# Surrogate-model predictions

Task: estimate the ML-r2SCAN meta-GGA result for MgCd2ZnTe4 (I-42m).
Answer: hole mass 0.66 m_e